Surrogate-model predictions

formula; method; remark; result
Be(0001) on NbC(110) (rock salt structure); ML-r2SCAN+rVV10; this method has passed no lab check, and failed one on pairs that react; reversible work per unit area to separate the interface into two free surfaces 3.77 J/m^2
tetragonal Mn2Au(001)/D03-ordered Fe3Al(100); ML-r2SCAN+rVV10; -; work per unit area to separate the interface into two free surfaces 4.12 J/m^2
ζ-Fe2N-type W2C(101)/cubic YH2(111); ML-r2SCAN+rVV10; -; work per unit area to separate the interface into two free surfaces 2.84 J/m^2
monoclinic MoO2(100)/TiO2(110) (P4_2/mnm); ML-r2SCAN+rVV10; this method failed a lab check: work of separation; work per unit area to separate the interface into two free surfaces 1.14 J/m^2
tetragonal W2B(101)/cubic Laves phase ZrW2(110); ML-r2SCAN+rVV10; -; work per unit area to separate the interface into two free surfaces 6.91 J/m^2
rhombohedral RbLuO2(0001)/orthorhombic SrGd2O4(100); ML-r2SCAN+rVV10; -; work per unit area to separate the interface into two free surfaces 1.22 J/m^2
bcc Cr(100)/pyrite CuS2(100); ML-r2SCAN+rVV10; -; work per unit area to separate the interface into two free surfaces 4.12 J/m^2
Pm-3m YMg(111) on Fm-3m LuS(100); ML-r2SCAN+rVV10; -; work per unit area to separate the interface into two free surfaces 1.28 J/m^2
cubic Nb3Al2C(110)/B2 TbZn(110); ML-r2SCAN+rVV10; -; work per unit area to separate the interface into two free surfaces 3.13 J/m^2
Im-3m Ta(100) on Fm-3m SrF2(110); ML-r2SCAN+rVV10; this method failed a lab check: work of separation; work per unit area to separate the interface into two free surfaces 0.72 J/m^2
H-phase Ti2AlN(0001)/hexagonal Co(0001); ML-r2SCAN+rVV10; -; work per unit area to separate the interface into two free surfaces 5.28 J/m^2
cubic V3Sn(100)/hexagonal Hf2S(0001); ML-r2SCAN+rVV10; -; work per unit area to separate the interface into two free surfaces 3.69 J/m^2
P63/mmc AuSn(10-11) on Pm-3m MgAu(111); ML-r2SCAN+rVV10; -; work per unit area to separate the interface into two free surfaces 1.94 J/m^2
cubic ScPt(110)/cubic ZrIr3(110); ML-r2SCAN+rVV10; -; work per unit area to separate the interface into two free surfaces 4.35 J/m^2
Cd(0001) on V-ended V3Si(111) (A15 structure); ML-r2SCAN+rVV10; this method has passed no lab check, and failed one on pairs that react; reversible work per unit area to separate the interface into two free surfaces 2.38 J/m^2
orthorhombic Ru2Si(010)/cubic LaRh2(110); ML-r2SCAN+rVV10; -; work per unit area to separate the interface into two free surfaces 3.98 J/m^2
cubic Pd3Sn(100)/hexagonal MnSb(10-10); ML-r2SCAN+rVV10; -; work per unit area to separate the interface into two free surfaces 2.62 J/m^2
face-centered cubic Pd(111)/orthorhombic LaYO3(110); ML-r2SCAN+rVV10; this method failed a lab check: work of separation; work per unit area to separate the interface into two free surfaces 1.33 J/m^2
orthorhombic Li2PdO2(001)/orthorhombic SiSe2(110); ML-r2SCAN+rVV10; -; work per unit area to separate the interface into two free surfaces 0.26 J/m^2
cubic Na2S(110)/monoclinic ZrS3(001); ML-r2SCAN+rVV10; -; work per unit area to separate the interface into two free surfaces 0.33 J/m^2
Pm-3m HoTl(100) on F-43m BAs(110); ML-r2SCAN+rVV10; this method failed a lab check: work of separation; work per unit area to separate the interface into two free surfaces 2.59 J/m^2
Fm-3m HoN(100) on C2/m MgV2O6(10-1); ML-r2SCAN+rVV10; -; work per unit area to separate the interface into two free surfaces 1.15 J/m^2
I-4 Ni3P(110) on C2/m Ga2O3(100); ML-r2SCAN+rVV10; this method failed a lab check: work of separation; work per unit area to separate the interface into two free surfaces 1.06 J/m^2
cubic NiAl(110)/tetragonal CuInSe2(110); ML-r2SCAN+rVV10; this method failed a lab check: work of separation; work per unit area to separate the interface into two free surfaces 1.26 J/m^2